Neural-network predictions for possibly hypothetical materials (not simulated directly).

* glassy Si–As–Sb–Se (5 at.% Si, 23 at.% As, 28 at.% Sb and 44 at.% Se): ML-r2SCAN+rVV10 (remark: a learned potential made the glass) Young's modulus of elasticity 19.7 GPa
* glassy Ge–Te–Se (27 at.% Ge, 36 at.% Te and 37 at.% Se): ML-r2SCAN+rVV10 (remark: a learned potential made the glass) Young's modulus of elasticity 17.3 GPa
* glassy SiAlPbON (32 at.% Si, 4.3 at.% Al, 3.2 at.% Pb, 34.5 at.% O and 26 at.% N): ML-r2SCAN+rVV10 (remark: a learned potential made the glass) Young's modulus of elasticity 133 GPa
* glassy Ag–Sb–Se–S (28 at.% Ag, 21 at.% Sb, 7 at.% Se and 44 at.% S): ML-r2SCAN+rVV10 (remark: a learned potential made the glass) Young's modulus of elasticity 30.0 GPa
* amorphous Co57Al16Mo19Zr8: ML-r2SCAN (remark: a learned potential made the glass; the modulus is about 15% above a fully relaxed glass's) Young's modulus of elasticity 150 GPa
* glassy tin silicon indium oxide (Si/(Sn+Si+In) = 0.25, In/(Sn+Si+In) = 0.07): ML-r2SCAN+rVV10 (remark: a learned potential made the glass) Young's modulus of elasticity 103 GPa
* amorphous Si50Zn20Zr17W13 oxide: ML-r2SCAN+rVV10 (remark: a learned potential made the glass) Young's modulus of elasticity 64 GPa
* amorphous La52Mg48 oxynitride with 30% N: ML-r2SCAN+rVV10 (remark: a learned potential made the glass) Young's modulus of elasticity 84 GPa
* glassy hafnium strontium aluminum niobium oxide (Al/(Hf+Sr+Al+Nb) = 0.3, Sr/(Hf+Sr+Al+Nb) = 0.29, Nb/(Hf+Sr+Al+Nb) = 0.06): ML-r2SCAN+rVV10 (remark: a learned potential made the glass) Young's modulus of elasticity 97 GPa
* glassy boron phosphorus germanium oxide (P/(B+P+Ge) = 0.16, Ge/(B+P+Ge) = 0.14): ML-r2SCAN+rVV10 (remark: a learned potential made the glass) Young's modulus of elasticity 36.5 GPa
* glassy Ga–Te–Se (37 at.% Ga, 10 at.% Te and 53 at.% Se): ML-r2SCAN+rVV10 (remark: a learned potential made the glass) Young's modulus of elasticity 32.7 GPa
* amorphous Si36In12Te52: ML-r2SCAN+rVV10 (remark: a learned potential made the glass) Young's modulus of elasticity 25.9 GPa
* glassy Ga–Te–Se (3 at.% Ga, 14 at.% Te and 83 at.% Se): ML-r2SCAN+rVV10 (remark: a learned potential made the glass) Young's modulus of elasticity 13.7 GPa
* amorphous Ti90Al10 oxide: ML-r2SCAN+rVV10 (remark: a learned potential made the glass) Young's modulus of elasticity 127 GPa
* amorphous Y90Zr6Hf4 oxynitride with 28% N: ML-r2SCAN+rVV10 (remark: a learned potential made the glass) Young's modulus of elasticity 110 GPa
* amorphous In69Sn24Si7 oxide: ML-r2SCAN+rVV10 (remark: a learned potential made the glass) Young's modulus of elasticity 109 GPa
* glassy gallium aluminum silicon oxide (Al/(Ga+Al+Si) = 0.13, Si/(Ga+Al+Si) = 0.12): ML-r2SCAN+rVV10 (remark: a learned potential made the glass) Young's modulus of elasticity 111 GPa
* amorphous Co15Si6Te61Se18: ML-r2SCAN+rVV10 (remark: a learned potential made the glass) Young's modulus of elasticity 21.9 GPa
* amorphous Sb62S30Te8: ML-r2SCAN+rVV10 (remark: a learned potential made the glass) Young's modulus of elasticity 25.4 GPa
* melt-quenched amorphous Fe–Ta–Ni (81 at.% Fe, 10 at.% Ta and 9 at.% Ni): ML-r2SCAN (remark: a learned potential made the glass; the modulus is about 15% above a fully relaxed glass's) Young's modulus of elasticity 148 GPa
* amorphous Ti55La19Ba15Ca11 oxynitride with 29% N: ML-r2SCAN+rVV10 (remark: a learned potential made the glass) Young's modulus of elasticity 89 GPa
* amorphous Ba81Fe19 oxide: ML-r2SCAN+rVV10 (remark: a learned potential made the glass) Young's modulus of elasticity 39.7 GPa
* glassy silicon aluminum zinc lanthanum oxide (Al/(Si+Al+Zn+La) = 0.14, Zn/(Si+Al+Zn+La) = 0.13, La/(Si+Al+Zn+La) = 0.11): ML-r2SCAN+rVV10 (remark: a learned potential made the glass) Young's modulus of elasticity 72 GPa
* glassy MgBLaON (44 at.% Mg, 6.8 at.% B, 5.6 at.% La, 5.2 at.% O and 38.3 at.% N): ML-r2SCAN+rVV10 (remark: a learned potential made the glass) Young's modulus of elasticity 100 GPa
* amorphous Zn83Hf17 oxide: ML-r2SCAN+rVV10 (remark: a learned potential made the glass) Young's modulus of elasticity 97 GPa
* melt-quenched amorphous Ni–W–Ta–B (61 at.% Ni, 14 at.% W, 11 at.% Ta and 14 at.% B): ML-r2SCAN (remark: a learned potential made the glass; the modulus is about 15% above a fully relaxed glass's) Young's modulus of elasticity 164 GPa
* glassy tin phosphorus aluminum oxide (P/(Sn+P+Al) = 0.1, Al/(Sn+P+Al) = 0.09): ML-r2SCAN+rVV10 (remark: a learned potential made the glass) Young's modulus of elasticity 118 GPa
* glassy silicon lanthanum aluminum oxide (La/(Si+La+Al) = 0.24, Al/(Si+La+Al) = 0.13): ML-r2SCAN+rVV10 (remark: a learned potential made the glass) Young's modulus of elasticity 73 GPa
* glassy aluminum niobium silicon oxide (Nb/(Al+Nb+Si) = 0.34, Si/(Al+Nb+Si) = 0.09): ML-r2SCAN+rVV10 (remark: a learned potential made the glass) Young's modulus of elasticity 111 GPa
* amorphous Sn60Al24Mg16 oxide: ML-r2SCAN+rVV10 (remark: a learned potential made the glass) Young's modulus of elasticity 138 GPa
* amorphous La39Sr35Si14Hf12 oxide: ML-r2SCAN+rVV10 (remark: a learned potential made the glass) Young's modulus of elasticity 72 GPa
* glassy tantalum barium bismuth oxide (Ba/(Ta+Ba+Bi) = 0.22, Bi/(Ta+Ba+Bi) = 0.19): ML-r2SCAN+rVV10 (remark: a learned potential made the glass) Young's modulus of elasticity 63 GPa